Q: What does ML-r²SCAN give for the interface between crystalline MoCrN2 and amorphous Al2O3, with 2 interfacial O atoms per nm² (remark: a learned potential made the glass)?
A: The unrelaxed W_sep is 2.39 J/m².

Task: estimate the ML-r2SCAN+rVV10 with HSE06 band edges result for PbZrO3 (001)/SrF2 (110), coincidence cell 2.
Answer: valence band discontinuity ΔE_v (positive if higher in PbZrO3) 3.71 eV